README: all listed values are machine-learned estimates of what the stated method would give and should not be cited as calculations or measurements. Some random noise has been added.

The surrogate hybrid DFT (HSE06) data give the interstitial-to-cluster binding energy for the complex formed when the Fe interstitial joins a vacant site bordered by four Ga in substitutional positions in diamond-cubic Ge (Fd-3m) (remark: all defects neutral) as 2.4 eV.
According to surrogate r2SCAN+rVV10, the relaxed separation energy per unit area for B-terminated VB2 (0001) coated with Al3Sc (111), with B at a coverage of 0.38 ML at the boundary (remark: this method has passed no lab check, and failed one on pairs that react) equals 2.6 J/m2.
As for F on Si's site next to interstitial Ru in diamond cubic Si (Fd-3m), the binding energy for neutral defects (energy released on pairing) with surrogate hybrid DFT (HSE06) comes out at about 2.6 eV.
With exchange and correlation described by surrogate DFT (r2SCAN), the solute segregation energy (energy with the dopant at its preferred interface site less that with it in the semiconductor) for an extra C atom between lattice sites at the buried interface of Zr5Si3-covered Ge (110) (remark: an idealized interface) is -3.1 eV.
Property: interface segregation energy (lowest-energy interface site minus semiconductor bulk site); system: the Ag_i defect at the interface between a-Zr0.9Al0.1O1.95 and Si (001) (remark: an idealized interface; a learned potential made the glass); surrogate DFT (r2SCAN) value: about -1.3 eV.
With the surrogate r2SCAN+rVV10 functional, the work of separation for N-terminated Ta2N (11-21) covered first with 6.9 atoms of Cl per square nanometre and then with Ag (111) (remark: this method has passed no lab check, and failed one on pairs that react) works out to 0.66 J/m2.
For the best-site segregation energy (interface minus semiconductor interior) of interstitial Ni at the interface that Ge (001) forms with ZrSi (remark: an idealized interface), surrogate DFT (r2SCAN) yields about -2.3 eV.
For the pair binding energy for neutral defects (isolated defects minus complex) of iron at an interstitial site next to a sodium-on-silicon substitution in zinc-blende Si0.5Ge0.5 (alloy with ordered site occupancy), surrogate hybrid DFT (HSE06) yields about 1.90 eV.
As for the W-W pair (W_i–W_i) in zinc-blende Si0.5Ge0.5 (ordered alloy phase), the binding energy (positive if they attract) (between neutral defects) with surrogate hybrid DFT (HSE06) comes out at about 0.79 eV.
Q: What is the surrogate hybrid DFT (HSE06) interstitial trapping energy for the F interstitial attached to a single Ge4V defect in Si-I (remark: all defects neutral)? A: about 2.1 eV.
The surrogate hybrid DFT (HSE06) data give the E_bind for neutral pair from neutral constituents (positive if bound) for a Na_{i}-Zn_{i} pair in A-La2O3 as 1.5 eV.
